A fitted model's guesses for materials that may not exist.

When a Pd$_3$P contact on AlAs (110) is calculated with ML-r²SCAN, the γ$_{int}$ is 0.53 J/m^2.

We ran ML-r²SCAN on a CuTe contact on AlGaN$_2$ (000$\bar{1}$) and found that its γ$_{int}$ is 1.88 J/m^2.

When a NiGa contact on GaP (110) is calculated with ML-r²SCAN, the γ$_{int}$ is 1.00 J/m^2.

We ran ML-r²SCAN on a ScAg contact on diamond (111) and found that its γ$_{int}$ is 2.02 J/m^2.

When a ScNi$_2$ contact on GaP (110) is calculated with ML-r²SCAN, the γ$_{int}$ is -0.04 J/m^2.

When a BeCu contact on Si (111) is calculated with ML-r²SCAN, the γ$_{int}$ is 0.94 J/m^2.

When a Nb$_3$Ir contact on InAlP$_2$ (001) is calculated with ML-r²SCAN, the γ$_{int}$ is 0.45 J/m^2.

When a RhGe contact on AlN (0001) is calculated with ML-r²SCAN, the γ$_{int}$ is 2.20 J/m^2.